Estimated by a model fitted to DFT

ML-estimated HSE06 run on 4H-SiC, Cu_C-P_Si pair finished: fixed-charge binding energy (q = +2) = 0.41 eV